Estimated by a model fitted to DFT

the orthorhombic AlInN2(110) [wurtzite (10-10)]/cubic BP(111)B interface was studied in estimated r²SCAN+rVV10, where its interface separation energy equals 3.01 J/m^2.

Within estimated r²SCAN+rVV10, the orthorhombic PtSi(100)/NaCl-type ErAs(100) interface is found to have an interface separation energy of 1.75 J/m^2.

Within estimated r²SCAN+rVV10, the hexagonal TiB2(0001)/cubic VH2(111) interface is found to have an interface separation energy of 4.84 J/m^2.

AgMg(110) on In2O3(01−12) (corundum structure) was studied in estimated r²SCAN+rVV10 (remark: this method failed a lab check: a work of adhesion's change between two substrates), where its work of interfacial separation per unit area equals 1.83 J/m^2.

the BaO-terminated BaZrO3(001)–Pt(111) interface was studied in estimated r²SCAN+rVV10 (remark: this method failed a lab check: a work of adhesion's change between two substrates), where its work of interfacial separation per unit area equals 1.05 J/m^2.

the Mo-terminated Mo3Si(110)–Pt(111) interface was studied in estimated r²SCAN+rVV10 (remark: this method has passed no lab check, and failed one on pairs that react), where its work of interfacial separation per unit area equals 5.02 J/m^2.

Within estimated r²SCAN+rVV10, the rhombohedral RbLuS2(0001)/monoclinic YTaO4(010) interface is found to have an interface separation energy of 0.29 J/m^2.

the orthorhombic CaTi2O4(001)/rhombohedral InF3(0001) interface was studied in estimated r²SCAN+rVV10 (remark: this method failed a lab check: work of separation), where its interface separation energy equals 2.56 J/m^2.

Within estimated r²SCAN+rVV10, the monoclinic Sc2Si2O7(010)/hexagonal InN(10-10) interface is found to have an interface separation energy of 1.22 J/m^2.

Within estimated r²SCAN+rVV10, the trigonal Co2AlSi2(0001)/tetragonal Sr2TiO4(001) interface (remark: this method failed a lab check: work of separation) is found to have an interface separation energy of 1.2 J/m^2.

Within estimated r²SCAN+rVV10, the rhombohedral Ti2O3(0001)/tetragonal Ca2ZnN2(001) interface (remark: this method failed a lab check: work of separation) is found to have an interface separation energy of 2.19 J/m^2.

the fcc Pd(110)/tetragonal Pd4Se(110) interface was studied in estimated r²SCAN+rVV10, where its interface separation energy equals 3.69 J/m^2.

Within estimated r²SCAN+rVV10, the rocksaline MgMoN2(10-12)/tetragonal CdGeAs2(100) interface is found to have an interface separation energy of 1.15 J/m^2.

Within estimated r²SCAN+rVV10, the rhombohedral CaCN2(01-12)/orthorhombic Si2N2O(110) interface is found to have an interface separation energy of 1.63 J/m^2.

the bcc Mo(110)/tetragonal MgF2(100) interface was studied in estimated r²SCAN+rVV10 (remark: this method failed a lab check: work of separation), where its interface separation energy equals 0.67 J/m^2.

Within estimated r²SCAN+rVV10, the WC-type MoP(10-10)/tetragonal NdOBr(001) interface (remark: this method failed a lab check: work of separation) is found to have an interface separation energy of 0.27 J/m^2.